Approximate values: calculated results with some random noise added.

The approximate r2SCAN prediction for the band offset shift (Si0.5Ge0.5 − Ge) of O as an interstitial at the interface of Si0.5Ge0.5 on Ge(001) (0.78×10¹⁴ per cm²) (remark: the alloy is an ordered stand-in) is 0.01 eV.
Evaluating the shift of the VBO and CBO (Al0.25Ga0.75As − GaAs) for Sb in place of As at the interface of Al0.25Ga0.75As on GaAs(001) (0.78×10¹⁴ per cm²) with approximate r2SCAN gives about -0.02 eV.
[approximate HSE06] The band offset shift (Si0.75Ge0.25 − Si) for tin occupying Ge or Si lattice sites at the interface of Si0.75Ge0.25 on (110)-oriented silicon (1.19×10¹⁴ cm⁻²) (remark: the alloy is an ordered stand-in) is about 0.0 eV.
The approximate r2SCAN prediction for the shift of the VBO and CBO (InAs − GaSb) of substitutional N on the Sb site at the InAs/GaSb(001) interface (1.33×10¹⁴ cm⁻²) is 0.1 eV.
Our approximate r2SCAN estimate of the shift of the VBO and CBO (Al0.25Ga0.75N − GaN) for the In-for-Al or In-for-Ga substitution at the heterointerface of Al0.25Ga0.75N on (0001)-oriented GaN (0.71×10¹⁴ cm⁻²) is about -0.03 eV.
In approximate r2SCAN, the shift of the VBO and CBO (In0.5Ga0.5As − InP) associated with Sc in place of Ga or In at the interface of In0.5Ga0.5As on InP(001) (1.43×10¹⁴ per cm²) is about 0.00 eV.
For C in place of Ge or Si at the interface of Ge on Si0.25Ge0.75(001) (1.59×10¹⁴ per cm²) (remark: the alloy is an ordered stand-in), the approximate r2SCAN shift in band alignment of germanium with respect to Si0.25Ge0.75 is 0.00 eV.
The value we adopt for the approximate HSE06 shift of the VBO and CBO (In0.5Ga0.5As − InP) of the Sc-for-Ga or Sc-for-In substitution at the heterointerface of In0.5Ga0.5As on (001)-oriented InP (1.43×10¹⁴ cm⁻²) is about 0.0 eV.
For the shift in band alignment of silicon with respect to Si0.75Ge0.25 for the Si-on-Si0.75Ge0.25(001) heterojunction with Pb incorporated on an interfacial Ge or Si lattice site (0.83×10¹⁴ cm⁻²) (remark: the alloy is an ordered stand-in), the approximate r2SCAN value is about 0.02 eV.
